# Predictions of a model fitted to DFT for known or invented materials (not first-principles results)

Zn6Ta5 in Immm
functional: ML-r²SCAN
plasma frequency: 3.47 eV

TiYB4 in Immm
functional: ML-r²SCAN
plasma frequency: 4.61 eV

AuW4Mo3Re2V2Ti3 in Cmm2
functional: ML-r²SCAN
plasma frequency: 4.03 eV

Hf4Mg3Sc3Co2Cu3 in P-62m
functional: ML-r²SCAN
plasma frequency: 2.52 eV

La3Mg2Al7 in R-3m
functional: ML-r²SCAN
plasma frequency: 3.18 eV

IrPt2Au in R-3m
functional: ML-r²SCAN
plasma frequency: 6.46 eV

MnRuIrSi in F-43m
functional: ML-r²SCAN
plasma frequency: 3.61 eV

Cu3SiNiGePt2 in P4/mbm
functional: ML-r²SCAN
plasma frequency: 5.01 eV

CoFeYGe2 in I-4m2
functional: ML-r²SCAN
plasma frequency: 3.00 eV

SrBSc in P-62m
functional: ML-r²SCAN
plasma frequency: 2.08 eV

AlZnCu14 in Amm2
functional: ML-r²SCAN
plasma frequency: 7.31 eV

CuMnPo2 in Fmm2
functional: ML-r²SCAN
plasma frequency: 2.81 eV